Machine-learning estimates, not calculations

estimated r2SCAN+rVV10 predicts that hexagonal BeO (10-10) on tetragonal AuI (001) has a work of separation (WoS) of 0.28 J m⁻².
estimated r2SCAN+rVV10 predicts that cubic TbHg (110) on D0a Cu3Al (100) has a work of separation (WoS) of 2.49 J m⁻².